crystal, space group, system, functional, remark, result
Nb/β-Ga2O3(001), -, -, ML-r2SCAN with HSE06 band edges, this method failed a lab check, electron barrier 0.04 eV
orthorhombic SeAlP2, P212121, -, ML-hybrid DFT (HSE06), -, estimated band gap 1.63 eV
"non-crystalline Si-Sc-Al-O-N (cation ratio Si:Sc:Al = 60:20:20, N/(N+O) = 0.15)", -, -, ML-DFT (r2SCAN), a learned potential made the glass, formation energy -2.78 eV/atom
orthorhombic SrAu5Al2, Immm, (150) slab, ML-DFT (r2SCAN), -, surface energy 0.83 J/m²
Co(0001) on Li2SiO3(100) (lithium metasilicate structure), -, -, ML-r2SCAN+rVV10, this method failed a lab check, work of separation 0.56 J/m²
monoclinic Mg2Nb2O7, P21/c, -, ML-DFT (r2SCAN), -, static dielectric constant 14.8
orthorhombic CuZr2N3, Pbca, "(211) slab, from the bulk band edges", ML-DFT (r2SCAN), -, ionization energy 4.18 eV
monoclinic TaPd4, C2/m, (31-2) slab, ML-DFT (r2SCAN), -, surface energy 1.80 J/m²
"non-crystalline Ga–Sb–Te (11 at.% Ga, 29 at.% Sb and 60 at.% Te)", -, -, ML-r2SCAN+rVV10, a learned potential made the glass, density 5.69 g/cm³
orthorhombic La4Sn2NF, Pmn21, -, ML-DFT (r2SCAN), -, bulk modulus 53 GPa
orthorhombic Na4ZnW3O12, P212121, -, ML-hybrid DFT (HSE06), -, estimated band gap 5.54 eV
monoclinic Cs3Y2ScSe6, C2/m, -, ML-r2SCAN+rVV10, without LO-TO splitting, highest zone-center phonon 233 cm⁻¹
"non-crystalline Si-Al-Hf-O-N (cation ratio Si:Al:Hf = 55:25:20, N/(N+O) = 0.24)", -, -, an ML model of a learned potential, -, density 3.63 g/cm³
"Zn0.1875Cd0.125Mg0.6875S0.75Se0.25/Ge heterostructure, (110) orientation, at the in-plane lattice constant of Ge", -, -, ML-HSE06 with spin–orbit coupling, this method failed a lab check, hole barrier from the first layer into the second -2.42 eV
"non-crystalline Ge–As–Se (27 at.% Ge, 41 at.% As and 32 at.% Se)", -, -, ML-DFT (r2SCAN), a learned potential made the glass, static dielectric constant 14.1
CsSrCl3, P63/mmc, -, ML-hybrid DFT (HSE06), -, electronic permittivity 2.50